Machine-learning estimates, not calculations

crystal & functional & remark & ideal work of separation [J/m²] \\
\hline
tetragonal WB(001)/orthorhombic KCuO$_2$(010) junction & ML-r²SCAN+rVV10 & this method failed a lab check: work of separation & 0.4 \\